At the ML-r²SCAN level, Ba6Ca4Zn5Ga10 (C2/m, no. 12) shows a free-carrier plasma frequency of 2.2 eV.
At the ML-r²SCAN level, AlIn21Ge49Pt3 (P3m1, no. 156) shows a free-carrier plasma frequency of 1.4 eV.